Estimated by a model fitted to DFT

Task: estimate the estimated HSE06 result for the Cu_Hf-Mo_Si complex in zircon-type HfSiO4.
Answer: binding energy with the Fermi level at the valence band's top 0.1 eV

Q: What does ML-estimated HSE06 give for Be on Hf's site next to Sn on Hf's site in monoclinic HfO2 (space group P21/c)?
A: The defect-pair binding energy for Be_Hf(0) + Sn_Hf(0) → Be_Hf–Sn_Hf(0) is 0.37 eV.

Task: estimate the ML-HSE06 result for Si on W's site next to interstitial O in bulk 2H-WSe2 (remark: shallow levels aren't counted).
Answer: thermodynamic 0/-1 level above the valence band 0.59 eV

Task: estimate the ML-predicted HSE06 result for Ge in place of one C atom paired with a Sc atom occupying a Si site in 4H-SiC (space group P63mc) (remark: shallow levels aren't counted).
Answer: ε(0/-1) referenced to the valence band edge 1.27 eV

Q: What does ML-estimated HSE06 give for a nearest-neighbor pair of an extra, interstitial Be atom and a V_Si vacancy in silicon (remark: shallow levels aren't counted)?
A: The ε(+1/0) measured down from the conduction band edge is 0.79 eV.

Q: What does ML-estimated HSE06 give for the 1NN complex of a single Hf atom replacing Y with an interstitial N atom in cubic Y2O3 (space group Ia-3) (remark: shallow levels aren't counted)?
A: The location of ε(+3/+2) above the valence band edge is 1.43 eV.

Task: estimate the surrogate HSE06 result for Be on Zr's site next to Na on Si's site in ZrSiO4 (space group I41/amd) (remark: shallow levels aren't counted).
Answer: position of the +1/0 level above the VBM 1.11 eV

Q: What does ML-HSE06 give for Br_int [+3] in germanium?
A: The hopping barrier for long-range diffusion is 1.83 eV.

Task: estimate the ML-predicted HSE06 result for the Be_i-H_i complex in zinc-blende GaAs.
Answer: complex binding energy with E_F at the conduction band's bottom 1.23 eV

Task: estimate the ML-HSE06 result for the Si_Ga-Y_Ga complex in CuAu-I ordered InGaAs2 (an ordered alloy).
Answer: binding energy for E_F pinned at mid-gap 0.06 eV

Task: estimate the ML-predicted HSE06 result for one Ni atom in place of a host Ga atom and Mn occupying one Ga site on neighbouring sites in wurtzite GaN.
Answer: binding energy for E_F pinned at the valence band's top -0.05 eV

Q: What does surrogate HSE06 give for a nearest-neighbor pair of phosphorus replacing an oxygen atom and lutetium substituting for silicon in α-quartz SiO2 (space group P3221)?
A: The binding energy when E_F lies at the conduction band's bottom is -0.71 eV.